Output of a DFT surrogate for possibly hypothetical materials (not first-principles results)

Calculations on Mn(SCAs)2 in C2/m with ML-r²SCAN+rVV10 (remark: without LO-TO splitting) yield a highest zone-center phonon of 1561 cm-1.

Calculations on amorphous P52Bi26Hf22 oxide with ML-r²SCAN with HSE06's shift (remark: a learned potential made the glass; this method failed a lab check) yield an estimated Tauc gap of 4.8 eV.

Calculations on a (102) slab of tetragonal Pd9PtSb2 in P4/mmm, no. 123 with ML-DFT (r2SCAN) yield a surface energy of 1.4 J/m2.

Calculations on orthorhombic Ba2La2ZnPuO8 in Cmmm, no. 65 with ML-hybrid DFT (HSE06) yield an estimated band gap of 3.1 eV.

With ML-r²SCAN+D3, we obtain for amorphous Ge30Ga6Te64 (remark: a learned potential made the glass) a formation energy of 0.0 eV/atom.

With ML-r²SCAN+rVV10, we obtain for rhombohedral PdSnS4 in R-3m, no. 166 (temperature: 300) a mean lattice thermal conductivity with one isotope of each element at 300 K by the Boltzmann equation in r2SCAN of 30 W/(m K).

Calculations on a (101) slab of orthorhombic ZrVZn in Amm2, no. 38 with ML-DFT (r2SCAN) yield a surface energy of 1.9 J/m2.

With ML-DFT (r2SCAN), we obtain for a (001) slab of tetragonal Ac3Si2Ge2 in I4/mmm, no. 139 a surface energy of 0.6 J/m2.

Calculations on tetragonal YPO4(100) on triclinic Fe3Al2Si3(001) with ML-r²SCAN+rVV10 (remark: this method failed a lab check) yield a work of separation of 1.2 J/m².

With ML-DFT (r2SCAN), we obtain for HfO2 with an IrCd overlayer (remark: a learned potential made the glass; this method failed a lab check) an effective work function of 3.9 eV.

With ML-r²SCAN+rVV10, we obtain for a neutral V vacancy in VSe2 in R3m (V-rich) a formation energy of 5.0 eV.

With ML-DFT (r2SCAN), we obtain for YIr on β-Ga2O3(-201) an interface energy of -2.3 J/m².

Calculations on a (100) slab of cubic YTi6Sb in Pm-3, no. 200 with ML-DFT (r2SCAN) yield a surface energy of 1.4 J/m2.

Calculations on hexagonal Zn2In4Co15Pd3 in P63/mmc, no. 194 with ML-DFT (r2SCAN) yield a plasma frequency of 4.2 eV.

With ML-DFT (r2SCAN), we obtain for a dilute P solute in Cu in Fm-3m a heat of solution from its element of 0.2 eV.

Calculations on the LaRh3/Ga2AsSb(001) contact with ML-DFT (r2SCAN) yield an interface energy of -0.5 J/m².